Machine-learning estimates for known or invented materials (not calculations).

With ML-r2SCAN, we obtain for amorphous Si0.77Y0.23O0.98N0.6 (remark: a learned potential made the glass) a predicted gap with tail states of 3.6 eV.

With ML-HSE06, we obtain for amorphous As48Te31Se21 (at.%) (remark: a learned potential made the glass) a predicted gap without tail states of 1.6 eV.

Calculations on amorphous Ga28S72 with ML-r²SCAN+D3 (remark: a learned potential made the glass) yield a predicted gap without tail states of 1.8 eV.

Calculations on amorphous Ge38Si18Te44 with ML-r²SCAN+D3 (remark: a learned potential made the glass) yield a predicted gap without tail states of 1.1 eV.

With ML-HSE06, we obtain for amorphous As56S26Se18 (remark: a learned potential made the glass) a predicted gap without tail states of 2.2 eV.

Calculations on amorphous Si85Y15 oxynitride with 40% N with ML-r2SCAN (remark: a learned potential made the glass) yield a predicted gap with tail states of 3.5 eV.

With ML-r2SCAN, we obtain for amorphous Al0.48Si0.36La0.16O1.44N0.16 (remark: a learned potential made the glass) a predicted gap with tail states of 3.6 eV.

Calculations on amorphous Ge14Sb28Se37S21 (at.%) with ML-HSE06 (remark: a learned potential made the glass) yield a predicted gap without tail states of 2.1 eV.

Calculations on amorphous (SiO2)0.827(Al2O3)0.117(TiO2)0.056 with ML-HSE06 (remark: a learned potential made the glass) yield a predicted gap with tail states of 4.9 eV.

Calculations on amorphous (SiO2)0.864(Ta2O5)0.136 with ML-HSE06 (remark: a learned potential made the glass) yield a predicted gap with tail states of 5.4 eV.

Calculations on amorphous Ga19Si14Ge60Te7 with ML-r²SCAN+D3 (remark: a learned potential made the glass) yield a predicted gap without tail states of 1.5 eV.

With ML-HSE06, we obtain for amorphous (MgO)0.426(SiO2)0.391(Sc2O3)0.183 (remark: a learned potential made the glass) a predicted gap with tail states of 5.4 eV.

Calculations on amorphous Si0.85Ti0.11Mg0.04O1.43N0.36 with ML-HSE06 (remark: a learned potential made the glass) yield a predicted gap with tail states of 3.4 eV.

With ML-HSE06, we obtain for amorphous (GeO2)0.844(Sc2O3)0.121(La2O3)0.035 (remark: a learned potential made the glass) a predicted gap with tail states of 4.8 eV.

With ML-r2SCAN, we obtain for amorphous Ta65S31Ti4 oxide (remark: a learned potential made the glass) a predicted gap with tail states of 3.3 eV.

Calculations on amorphous (SiO2)0.72(MgO)0.21(TiO2)0.07 with ML-r2SCAN (remark: a learned potential made the glass) yield a predicted gap with tail states of 3.2 eV.

With ML-r²SCAN+D3, we obtain for amorphous Si24As13S63 (at.%) (remark: a learned potential made the glass) a predicted gap without tail states of 2.7 eV.

Calculations on amorphous Al43Ta42As9Ti6 oxide with ML-HSE06 (remark: a learned potential made the glass) yield a predicted gap with tail states of 4.6 eV.

With ML-r2SCAN, we obtain for amorphous (La2O3)0.333(MgO)0.573(GeO2)0.093 (remark: a learned potential made the glass) a predicted gap with tail states of 3.7 eV.

With ML-r2SCAN, we obtain for amorphous (SiO2)0.774(Sc2O3)0.075(TiO2)0.151 (remark: a learned potential made the glass) a predicted gap with tail states of 3.5 eV.

Calculations on amorphous Ge29Sb23Te48 with ML-HSE06 (remark: a learned potential made the glass) yield a predicted gap without tail states of 1.2 eV.

With ML-r²SCAN+D3, we obtain for amorphous Ge18Sb5Se77 (remark: a learned potential made the glass) a predicted gap without tail states of 1.7 eV.

With ML-r²SCAN+D3, we obtain for amorphous Ge43As21Se36 (remark: a learned potential made the glass) a predicted gap without tail states of 1.3 eV.

With ML-HSE06, we obtain for amorphous As47S53 (at.%) (remark: a learned potential made the glass) a predicted gap without tail states of 2.5 eV.